Estimates for ideal, clean interfaces

Calculations on a LaZn₅ (10-10)/LaSF (001) junction with surrogate r2SCAN+rVV10 (remark: this method failed a lab check: work of separation) yield a work of separation of 1.18 J/m².
With surrogate r2SCAN+rVV10, we obtain for Pnma Pd3B(001) on Fm-3m Rh2P(110) a work of separation of 3.11 J/m².
With surrogate r2SCAN+rVV10, we obtain for a cubic SrZrO₃ (110)/ZnSe (110) junction a work of separation of 1.15 J/m².
With surrogate r2SCAN+rVV10, we obtain for a NdHg (110)/CaBr₂ (110) junction (remark: this method failed a lab check: work of separation) a work of separation of 0.5 J/m².